| formula | symmetry | theory | result |
|---|---|---|---|
| PtPd₂RhGe₂ | Pmc2₁ | ML-r²SCAN | interband contribution to ε_2 at 1.5 eV 28.0 |
| Sr7H12F2 | P-6 | ML-r²SCAN | refractive index (RI) 1.85 |